Estimates, from a fitted model

# ML-estimated thermal conductivity [W/m·K]; ML-estimated bulk modulus [GPa]; ML-estimated thermal expansion coefficient [10⁻⁶/K]; ML-estimated Young's modulus [GPa]
CaZn$_2$Cl$_2$ | 5.8 37.3 23.4 51
Ba$_4$EuGd$_3$O$_{10}$ | 1.57 96 9.9 123
ScCsF4 | 1.88 40.8 15.8 58
Y1.83Er0.17Ge2O7 | 3.62 150 4.7 163
Hf$_2$Cd$_3$O$_7$ (P4$_2$/mnm, #136) | 3.18 162 8.5 164
Zn0.82Be0.18O | 12.9 151 5.6 142
K$_3$GaSe$_3$ | 0.96 19.2 26.8 22.6
Cu3NbS3.5Se0.5 | 2.84 44.8 11.3 65
FeBi2BO6 | 2.24 97 8.5 107
SrZn2Bi2 | 1.86 44.5 16.1 42.3
LiCuCl$_3$ | 1.18 18.9 24.9 24.2
Mg5Ga2Sb6 | 2.59 43.3 11.7 56
CaCu(CO$_3$)$_2$ | 3.77 84 13.3 96
Bi$_6$Cl$_{12}$CuI$_{18}$Rb$_{10}$ | 0.252 14.8 32.0 17.5
Pd$_2$Pt$_3$Se$_4$Cl$_{24}$ | 1.23 11.9 27.9 18.1
SrPSe$_2$F | 1.20 28.1 19.5 37.3
CdAl$_{1.84}$Ga$_{0.16}$Se$_4$ | 1.66 43.7 8.4 54
Cu$_4$GeN$_8$ | 3.97 52 16.0 65
Li$_{2.4}$K$_{0.6}$N | 3.96 35.7 25.0 50
CrPS2 | 5.2 41.8 11.3 72
EuSe3 | 2.49 38.7 15.7 52
FeAs1.8Se0.2 | 5.6 119 11.2 233
Pr$_6$MnMoAu$_2$O$_{16}$ | 1.39 125 9.3 132
PrDy3S6 | 1.48 79 11.4 92